Estimates for ideal, clean interfaces

## tetragonal MnAl(201) on CsCl-type TbZn(110)
surrogate r2SCAN+rVV10 results
work per unit area to separate the interface into two free surfaces: 2.69 J/m2

## fcc Ni(111) on fcc Au(100)
surrogate r2SCAN+rVV10 results
work per unit area to separate the interface into two free surfaces: 3.26 J/m2

## Pm-3n V3Sb(110) on I4/mcm Mo5Ge3(110)
surrogate r2SCAN+rVV10 results
work per unit area to separate the interface into two free surfaces: 5.34 J/m2

## fcc Cu(111) on hexagonal Ti5Si3(0001)
surrogate r2SCAN+rVV10 results
work per unit area to separate the interface into two free surfaces: 3.15 J/m2

## cubic Li2Te(111) on cubic Mg2Sn(111)
surrogate r2SCAN+rVV10 results
work per unit area to separate the interface into two free surfaces: 0.89 J/m2

## Ag(111) on Li2SiO3(100) (lithium metasilicate structure)
surrogate r2SCAN+rVV10 results
remark: this method failed a lab check: a work of adhesion's change between two substrates
reversible work per unit area to separate the interface into two free surfaces: 0.41 J/m2

## tetragonal VNi3(001) on monoclinic LaVO4(001)
surrogate r2SCAN+rVV10 results
remark: this method failed a lab check: work of separation
work per unit area to separate the interface into two free surfaces: 2.19 J/m2

## bcc Mo(100) on monoclinic TiO(20-1)
surrogate r2SCAN+rVV10 results
work per unit area to separate the interface into two free surfaces: 3.02 J/m2

## tetragonal PtS(112) on hexagonal MoTe2(0001)
surrogate r2SCAN+rVV10 results
work per unit area to separate the interface into two free surfaces: 0.67 J/m2

## Heusler Co2MnGe(110) on cubic CoCr2O4(110)
surrogate r2SCAN+rVV10 results
remark: this method failed a lab check: work of separation
work per unit area to separate the interface into two free surfaces: 2.09 J/m2

## cubic YIr2(100) on fcc Ni(100)
surrogate r2SCAN+rVV10 results
work per unit area to separate the interface into two free surfaces: 3.86 J/m2

## hexagonal TaSi2(0001) on cubic RbH(110)
surrogate r2SCAN+rVV10 results
remark: this method failed a lab check: work of separation
work per unit area to separate the interface into two free surfaces: 1.14 J/m2

## cubic CsPbCl3(110) on orthorhombic LaAsTe(001)
surrogate r2SCAN+rVV10 results
work per unit area to separate the interface into two free surfaces: 0.68 J/m2

## cubic SrS(100) on cubic ZnGa2O4(100)
surrogate r2SCAN+rVV10 results
work per unit area to separate the interface into two free surfaces: 1.22 J/m2

## FeB-type ZrGe(001) on hexagonal Nd(0001)
surrogate r2SCAN+rVV10 results
work per unit area to separate the interface into two free surfaces: 2.27 J/m2

## P63/mmc CrSb(0001) on Pm-3m NiAl(111)
surrogate r2SCAN+rVV10 results
work per unit area to separate the interface into two free surfaces: 4.65 J/m2

## cubic TmAu(110) on tetragonal Bi2O2Se(103)
surrogate r2SCAN+rVV10 results
remark: this method failed a lab check: work of separation
work per unit area to separate the interface into two free surfaces: 2.23 J/m2

## cubic RuAl(111) on pyrite-type PdAs2(111)
surrogate r2SCAN+rVV10 results
work per unit area to separate the interface into two free surfaces: 4.26 J/m2

## cubic V3Sb(100) on fcc Pb(100)
surrogate r2SCAN+rVV10 results
work per unit area to separate the interface into two free surfaces: 1.98 J/m2

## Ti-terminated Ti2AlC(0001)–Ba(110) interface
surrogate r2SCAN+rVV10 results
remark: this method has passed no lab check, and failed one on pairs that react
reversible work per unit area to separate the interface into two free surfaces: 1.8 J/m2

## Cd(0001) on HfN(110) (rock salt structure)
surrogate r2SCAN+rVV10 results
remark: this method has passed no lab check, and failed one on pairs that react
reversible work per unit area to separate the interface into two free surfaces: 2.12 J/m2

## hexagonal Mo2GaC(0001) on tetragonal CdAs2(100)
surrogate r2SCAN+rVV10 results
remark: this method failed a lab check: work of separation
work per unit area to separate the interface into two free surfaces: 2.64 J/m2

## orthorhombic CsPbBr3(010) on tetragonal LaCuOSe(100)
surrogate r2SCAN+rVV10 results
work per unit area to separate the interface into two free surfaces: 0.67 J/m2

## Pm-3m YMg(110) on Fm-3m Li3Sb(110)
surrogate r2SCAN+rVV10 results
remark: this method failed a lab check: work of separation
work per unit area to separate the interface into two free surfaces: 1.32 J/m2